Surrogate-model predictions

formula  symmetry  system  functional  E_bind (positive = bound) for (Sr(Hf)-Ni(i))[1+] formed from Sr(Hf)[2−] + Ni(i)[3+] [eV]
orthorhombic HfO2  Pca21  pair made of Ni in an interstitial position and Hf-site Sr  surrogate HSE06  1.64